Rough figures, taken from calculations and perturbed at random.

Approximate r2SCAN+rVV10 predicts the work of separation for the LiGaO$_2$(100) (β-NaFeO2 structure)/Ru(0001) interface (remark: this method failed a lab check: a work of adhesion's change between two substrates) to be 2.38 J/m².
We consider P-3m1 HfSe$_2$(0001)/Cmcm Ta$_3$N$_5$(001), for which the approximate r2SCAN+rVV10 work of separation is 0.31 J/m².
With the approximate r2SCAN+rVV10 functional, the work of separation for P6$_3$/mmc Lu(10-11)/P4$_2$/mnm SnO$_2$(110) (remark: this method failed a lab check: work of separation) works out to about 5.54 J/m².
The entry for I4mm BaSrTi$_2$O$_6$(110) [perovskite (100)]/Fd-3m Ge(100) records the approximate r2SCAN+rVV10 work of separation as about 1.4 J/m².
